Estimates for ideal, clean interfaces

Task: estimate the ML-predicted r2SCAN+rVV10 result for Cmcm TiSi2(021) on Fm-3m Co(111).
Answer: work of separation W$_{sep}$ 3.7 J m⁻²

Task: estimate the ML-predicted r2SCAN+rVV10 result for a LuRh$_2$(111)/cubic HfO$_2$(110) junction (remark: this method failed a lab check: work of separation).
Answer: work of separation W$_{sep}$ 2.2 J m⁻²

Task: estimate the ML-predicted r2SCAN+rVV10 result for a LaS(100)/MoSi$_2$(001) junction.
Answer: work of separation W$_{sep}$ 2 J m⁻²

Q: What does ML-predicted r2SCAN+rVV10 give for an Au(111)/NbGe$_2$(10$\bar{1}$0) junction?
A: The work of separation W$_{sep}$ is 2.4 J m⁻².

Q: What does ML-predicted r2SCAN+rVV10 give for a Ni$_3$Se$_2$(10$\bar{1}$1)/Mo$_3$B$_2$(201) junction?
A: The work of separation W$_{sep}$ is 2.4 J m⁻².

Task: estimate the ML-predicted r2SCAN+rVV10 result for Fm-3m Ir2P(110) on P-4m2 CdZnTe2(100) [zincblende (110)] (remark: this method failed a lab check: work of separation).
Answer: work of separation W$_{sep}$ 1.5 J m⁻²

Q: What does ML-predicted r2SCAN+rVV10 give for a TiRu(110)/Mo(100) junction?
A: The work of separation W$_{sep}$ is 4.9 J m⁻².

Task: estimate the ML-predicted r2SCAN+rVV10 result for an AgScO$_2$(01$\bar{1}$2)/GeSe(100) junction.
Answer: work of separation W$_{sep}$ 0.6 J m⁻²

Q: What does ML-predicted r2SCAN+rVV10 give for a MoB$_2$(10$\bar{1}$4)/Ca(100) junction?
A: The work of separation W$_{sep}$ is 2.3 J m⁻².

Task: estimate the ML-predicted r2SCAN+rVV10 result for a TiRu(110)/LaS(100) junction.
Answer: work of separation W$_{sep}$ 2.1 J m⁻²

Q: What does ML-predicted r2SCAN+rVV10 give for a NdGa$_2$(10$\bar{1}$2)/Na$_2$Se(111) junction (remark: this method failed a lab check: work of separation)?
A: The work of separation W$_{sep}$ is 0.8 J m⁻².

Task: estimate the ML-predicted r2SCAN+rVV10 result for a Nb$_3$Sn(100)/Ti$_6$Ge$_5$(010) junction.
Answer: work of separation W$_{sep}$ 3.5 J m⁻²

Task: estimate the ML-predicted r2SCAN+rVV10 result for a NbIr$_3$(111)/PbSb$_2$O$_6$(11$\bar{2}$0) junction (remark: this method failed a lab check: work of separation).
Answer: work of separation W$_{sep}$ 2.6 J m⁻²

Q: What does ML-predicted r2SCAN+rVV10 give for a Mo(110)/TaS$_3$(10$\bar{2}$) junction?
A: The work of separation W$_{sep}$ is 2.5 J m⁻².

Q: What does ML-predicted r2SCAN+rVV10 give for a Ta(110)/MgGeN$_2$(100) junction (remark: this method failed a lab check: work of separation)?
A: The work of separation W$_{sep}$ is 3.1 J m⁻².

Q: What does ML-predicted r2SCAN+rVV10 give for Fm-3m TiC(100) on R-3m CsICl2(11-20) (remark: this method failed a lab check: work of separation)?
A: The work of separation W$_{sep}$ is 0.2 J m⁻².